Estimated by a model fitted to DFT

Pm3̄m LaZn(110)/Pna2₁ magnesium silicon nitride (010)
functional: ML-estimated r²SCAN+rVV10
remark: this method failed a lab check: work of separation
work of separation (WoS): 1.7 J m⁻²

Cmcm zirconium disilicide (001)/R3̄m barium hexafluorogermanate (011̄2)
functional: ML-estimated r²SCAN+rVV10
remark: this method failed a lab check: work of separation
work of separation (WoS): 0.8 J m⁻²

P6/mmm magnesium diboride (101̄0)/Fm3̄m titanium nitride (100)
functional: ML-estimated r²SCAN+rVV10
work of separation (WoS): 3.8 J m⁻²

P6̄m2 tungsten mononitride (101̄0)/Pm3̄m BaMoO₃(111)
functional: ML-estimated r²SCAN+rVV10
work of separation (WoS): 3.1 J m⁻²

Pm3̄m LiTl(110)/Fm3̄m potassium bromide (100)
functional: ML-estimated r²SCAN+rVV10
remark: this method failed a lab check: work of separation
work of separation (WoS): 0.3 J m⁻²

Pm3̄m YMg(100)/P4/mmm CoPt(001)
functional: ML-estimated r²SCAN+rVV10
work of separation (WoS): 4.2 J m⁻²

P63/mmc BN(0001) on Fm-3m ScN(100)
functional: ML-estimated r²SCAN+rVV10
work of separation (WoS): 0.4 J m⁻²

Cmcm nickel monoboride (111)/Pm3̄m YPt₃(100)
functional: ML-estimated r²SCAN+rVV10
work of separation (WoS): 4.1 J m⁻²

Cmcm V2B3(111) on P6/mmm NbAu2(10-10)
functional: ML-estimated r²SCAN+rVV10
work of separation (WoS): 4.8 J m⁻²

Fm3̄m Co₂MnSn(110)/P4/mmm TaRu(101)
functional: ML-estimated r²SCAN+rVV10
work of separation (WoS): 4.2 J m⁻²

Pm-3m PrMg(110) on Fm-3m KI(110)
functional: ML-estimated r²SCAN+rVV10
remark: this method failed a lab check: work of separation
work of separation (WoS): 0.4 J m⁻²

R3̄c gallium fluoride (0001)/Pnma bismuth trifluoride (101)
functional: ML-estimated r²SCAN+rVV10
work of separation (WoS): 0.6 J m⁻²

P4/mmm titanium aluminide (110)/P3̄m1 magnesium antimonide (011̄1)
functional: ML-estimated r²SCAN+rVV10
remark: this method failed a lab check: work of separation
work of separation (WoS): 1.3 J m⁻²

P-3m1 TiS2(0001) on P-3m1 Nd2O2Se(0001)
functional: ML-estimated r²SCAN+rVV10
work of separation (WoS): 0.6 J m⁻²

P6₃/mcm Hf₅Ge₃(0001)/P4/mmm CoPt(100)
functional: ML-estimated r²SCAN+rVV10
work of separation (WoS): 4.1 J m⁻²

Pa3̄ palladium diantimonide (100)/I4̄2m V₃S(100)
functional: ML-estimated r²SCAN+rVV10
work of separation (WoS): 2.3 J m⁻²